formula; symmetry; functional; electron effective mass [m_0]
orthorhombic CaCuCsS3; Cmcm; ML-r²SCAN+rVV10; 1.29
monoclinic In3U2Sc5Na6Se18; P2_1; ML-r²SCAN+rVV10; 7.5
Li2PdF6; P42/mnm; ML-DFT (r2SCAN); 3.7
triclinic Mg2SbSiO6; P1; ML-r²SCAN+U; 1.98
NaGeTe2; P2/c; ML-r²SCAN+rVV10; 0.38
monoclinic Cr2GaNaO4; P2_1/m; ML-r²SCAN+U; 0.86
triclinic TaCu2LaRa2O8; P-1; ML-DFT (r2SCAN); 1.48
cubic N2H8KAlF6; Fm-3m; ML-DFT (r2SCAN); 0.53
monoclinic C4H14N12O2; P2_1/c; ML-r²SCAN+rVV10; 7.6
tetragonal Li2RbAsSe4; I-42m; ML-r²SCAN+rVV10; 0.55
hexagonal PtBaNaH3; P6_3/mmc; ML-DFT (r2SCAN); 0.51
monoclinic PdZn2F8; C2/m; ML-DFT (r2SCAN); 3.3
orthorhombic HfAg2Cs2Se4; C222; ML-r²SCAN+rVV10; 0.40
trigonal V5Rb3O14; P31m; ML-DFT (r2SCAN); 2.55
orthorhombic Bi3Mg4Na4P; Pbca; ML-DFT (r2SCAN); 0.109
triclinic ordered GeSe3.5S0.5; P-1; ML-r²SCAN+rVV10; 0.83